# Properties predicted by machine learning for materials that may not exist (not calculations)

formula & space group & system & method & remark & result \\
\hline
amorphous Ge39Si24S37 & - & - & ML-r2SCAN+rVV10 & a learned potential made the glass & density 3.26 g/cm³ \\
non-crystalline Si₈Sb₁₀Se₈₂ (at.%) & - & - & ML-r2SCAN+D3 & a learned potential made the glass & formation energy -0.08 eV/atom \\
CdS₁₋ₓSeₓ (x = 0.25)/InAs heterojunction grown on GaAs(001) & - & - & ML-HSE06 + spin-orbit coupling & this method failed a lab check & electron barrier from the first layer into the second -0.09 eV \\
(1 0 0)-oriented As2 Ge1 Sr1 surface & I4/mcm & - & ML-r2SCAN+rVV10 & - & surface energy 0.66 J/m² \\
Pd1 Ru1 Sn2 Sr1 & P4/nmm & Vac_Sn[0] defect, tin-rich environment & ML-DFT-r2SCAN & - & formation energy 2.22 eV \\
La2Ga3Al3 & Pm & - & ML-DFT-r2SCAN & - & plasma frequency 3.32 eV \\
Mo(110)/CaCO₃(101̄4) & - & - & ML-r2SCAN+rVV10 & this method failed a lab check & work of separation 0.86 J/m² \\
ordered Sn₁.₅Ge₂.₅Te₁.₅S₃.₅ & C2/c & - & ML-DFT-HSE06 & - & electronic permittivity 11.4 \\